Learned estimates of DFT results.

single-layer phosphorene on a Rh(111) electrode by ML-r2SCAN+rVV10 → unrelaxed work of adhesion 3.84 J/m²
Mg₂PN₃(100) (Cmc2₁) on CsICl₂(10-11) (R-3m) by ML-r2SCAN+rVV10 with HSE06 band edges → ΔE_v (film relative to the substrate) 1.74 eV
Ti₂Ir₂BiAs (Pm), arsenic-site carbon (C_As) by ML-HSE (remark: further charges may be stable) → (1+/0) thermodynamic transition level above the valence band edge 0.21 eV
RaTeO₃ (P2₁/m) by ML-r²SCAN → high-frequency dielectric constant 3.63
fcc gallium, dilute Ir solute by ML-r²SCAN → solution enthalpy referenced to the pure solute element -0.90 eV
Cs₂Hf₃O₆(O₂) (P2₁/m), (100) face by ML-r²SCAN → ionization energy 3.02 eV
Si₁₋ₓGeₓ (x = 0.3125)/Si₀.₂₅Ge₀.₇₁₈₇₅Sn₀.₀₃₁₂₅ heterojunction, coherently strained to (001)-oriented Ge₀.₉₆₈₇₅Sn₀.₀₃₁₂₅ by ML-HSE06 with spin–orbit coupling (remark: this method failed a lab check) → ΔE_v (first layer relative to the second layer) -0.22 eV
LaLu₇O₁₂ (C2/c), lutetium-site silver (Ag_Lu) by ML-DD-RSH-CAM (remark: further charges may be stable) → acceptor ionization energy (0/1-) 2.31 eV
Ni(001) on SrVO3(110) (cubic perovskite structure) by ML-r2SCAN+rVV10 (remark: this method failed a lab check) → W_sep 1.77 J/m²
PdTe/diamond(001) Schottky contact by ML-r2SCAN with HSE06 band edges (remark: this method failed a lab check) → n-type Schottky barrier height 4.23 eV
NbC/β-Ga₂O₃(100) Schottky contact by ML-r2SCAN with HSE06 band edges (remark: this method failed a lab check) → n-type Schottky barrier height 0.11 eV
bilayer of TaCoTe₂ by ML-r2SCAN+rVV10 (remark: this method failed a lab check) → work of separation W_sep 0.372 J/m²
β-(AlₓGa₁₋ₓ)₂O₃ (x = 0.75)/β-(AlₓGa₁₋ₓ)₂O₃ (x = 0.375) heterojunction, coherently strained to (010)-oriented β-Ga₂O₃ by an ML model of a dielectric-dependent hybrid with spin–orbit coupling (remark: this method failed a lab check) → ΔE_v (first layer relative to the second layer) -0.15 eV
bilayer of ZrPS₃ by ML-r2SCAN+rVV10 (remark: this method failed a lab check) → work of separation W_sep 0.258 J/m²
Zr₆CAs₂ (P4₂/mnm), (101) face by ML-r²SCAN → workfunction 3.38 eV
Au(111)/Mg-ended KMgF₃(001) interface by ML-r2SCAN+rVV10 with HSE06 band edges → n-type Schottky barrier height 5.48 eV